AgHg2F5 (Cmcm) by ML-r2SCAN0 → high-frequency dielectric constant 2.83
KCuZnTe2 (Pnma) by ML-HSE06 → high-frequency dielectric constant 6.80
BaCaGeS4 (P21/m) by ML-HSE06 → high-frequency dielectric constant 4.60
Sr3In2O6 (R-3c) by ML-r2SCAN+U and PBEsol+U → high-frequency dielectric constant 4.11
Rb2Li4O3 (I4/mmm) by ML-HSE06 → high-frequency dielectric constant 2.86
Ba(OCN)Br (P21/m) by ML-r2SCAN → high-frequency dielectric constant 2.97
CoIn2O4 (C2/c) by ML-HSE06 → high-frequency dielectric constant 4.20
Bi4As2Te3 (P-3m1) by ML-r2SCAN → electronic dielectric permittivity εel (r2SCAN meta-GGA) 31.7
Ra2Ca2SbAsO (I4mm) by ML-r2SCAN and r2SCAN+rVV10 → high-frequency dielectric constant 7.67
InAlZrO6 (P-31c) by ML-HSE06 → high-frequency dielectric constant 4.17
Ba7SrNi8F32 (P1) by ML-HSE06 → high-frequency dielectric constant 2.37
Li2MgSe2 (P42/nmc) by ML-r2SCAN → electronic dielectric permittivity εel (r2SCAN meta-GGA) 4.07
FeZrTaO6 (Pc) by ML-r2SCAN+U and HSE06 → high-frequency dielectric constant 5.09
CdHf(BO3)2 (R-3) by ML-r2SCAN → high-frequency dielectric constant 3.52
TlRh5S8 (P-1) by ML-r2SCAN → electronic dielectric permittivity εel (r2SCAN meta-GGA) 17.0
Al5As3O3 (Pmm2) by ML-r2SCAN → high-frequency dielectric constant 5.42
CuSr2(VO4)2 (P-1) by ML-HSE06 → high-frequency dielectric constant 3.49
SrZnSn2F12 (Pccn) by ML-HSE06 → high-frequency dielectric constant 2.11
Bi3ScTe6 (Cmc21) by ML-r2SCAN → electronic dielectric permittivity εel (r2SCAN meta-GGA) 20.5
KHSi2O5 (Pnma) by ML-r2SCAN → electronic dielectric permittivity εel (r2SCAN meta-GGA) 2.28
RbUF6 (R-3) by ML-r2SCAN+U and HSE06 → high-frequency dielectric constant 2.13
La3YSc4O12 (P-6) by ML-HSE06 → high-frequency dielectric constant 4.19
Pb3Bi2Se2S4 (R-3m) by ML-HSE06 → high-frequency dielectric constant 13.7
YGeO2(AsO4) (P21/m) by ML-r2SCAN → electronic dielectric permittivity εel (r2SCAN meta-GGA) 3.46
Cs2Hg3Se4 (Ibam) by ML-r2SCAN and r2SCAN+rVV10 → high-frequency dielectric constant 5.74
Cu2FYSe3S (Pmn21) by ML-r2SCAN → electronic dielectric permittivity εel (r2SCAN meta-GGA) 9.4
TeSO4 (P21) by ML-HSE06, on the structure from r2SCAN+rVV10 → high-frequency dielectric constant (HSE06) 3.86
H23C30BrN2O4 (P-1) by ML-r2SCAN → electronic dielectric permittivity εel (r2SCAN meta-GGA) 3.12
ZnSrGaTaO6 (F-43m) by ML-r2SCAN → electronic dielectric permittivity εel (r2SCAN meta-GGA) 4.40
AgAlZrS4 (Imma) by ML-HSE06 → high-frequency dielectric constant 7.12
Sc3TlHgAs2Se9 (P1) by ML-r2SCAN and r2SCAN+rVV10 → high-frequency dielectric constant 9.5
U2FeNi2SbO12 (P21/m) by ML-r2SCAN+U and HSE06 → high-frequency dielectric constant 4.87